Machine-learning estimates for materials that may not exist (not first-principles results)

GaMnSm3Te7 (space group P6_3, no. 173)
functional: ML-r2SCAN shifted to the HSE06 gap
double refraction for 589 nm light: 0.13

Nb4C2InP (space group P-6m2)
functional: ML-r2SCAN
interband ε2 at 1.5 eV: 21